{"formula": "Ga3Sr2Te5", "sg": "P-4m2", "xc": "ML-DFT (r2SCAN)", "daylight through a 10 nm film [%]": 53.0}
{"formula": "In2Pd9Sc", "sg": "P2/c", "xc": "ML-DFT (r2SCAN)", "daylight through a 10 nm film [%]": 18.7}
{"formula": "Ca2Cu2In", "sg": "C2/c", "xc": "ML-DFT (r2SCAN)", "daylight through a 10 nm film [%]": 38.6}
{"formula": "Sc6Ti7", "sg": "R-3m", "xc": "ML-DFT (r2SCAN)", "daylight through a 10 nm film [%]": 22.1}
{"formula": "LaSnY", "sg": "I4_1/amd", "xc": "ML-DFT (r2SCAN)", "daylight through a 10 nm film [%]": 28.8}
{"formula": "Ba2ZnRhIn4", "sg": "Amm2", "xc": "ML-DFT (r2SCAN)", "daylight through a 10 nm film [%]": 29.9}
{"formula": "Sr10Al20Ga9Ag5Rh6", "sg": "P-4m2", "xc": "ML-DFT (r2SCAN)", "daylight through a 10 nm film [%]": 24.6}
{"formula": "IrRh3Ta4Y2", "sg": "P-4m2", "xc": "ML-DFT (r2SCAN)", "daylight through a 10 nm film [%]": 22.9}
{"formula": "Mg2TiRh4Ge3", "sg": "P-4m2", "xc": "ML-DFT (r2SCAN)", "daylight through a 10 nm film [%]": 23.0}
{"formula": "GaNi12Sb3", "sg": "P4/mmm", "xc": "ML-DFT (r2SCAN)", "daylight through a 10 nm film [%]": 26.5}
{"formula": "Au9Co6Ir16Mn2Pd6", "sg": "C2/m", "xc": "ML-DFT (r2SCAN)", "daylight through a 10 nm film [%]": 16.0}
{"formula": "PtSi2Ti3V3", "sg": "P-62m", "xc": "ML-DFT (r2SCAN)", "daylight through a 10 nm film [%]": 18.4}
{"formula": "LiO2Sc6Ti", "sg": "R3m", "xc": "ML-DFT (r2SCAN)", "daylight through a 10 nm film [%]": 30.7}
{"formula": "C2Co2Dy", "sg": "I4/mmm", "xc": "ML-DFT (r2SCAN)", "daylight through a 10 nm film [%]": 27.7}
{"formula": "GaLa4Sr2", "sg": "R-3m", "xc": "ML-DFT (r2SCAN)", "daylight through a 10 nm film [%]": 28.8}
{"formula": "Ca6Pd2Zn", "sg": "P-3m1", "xc": "ML-DFT (r2SCAN)", "daylight through a 10 nm film [%]": 53.8}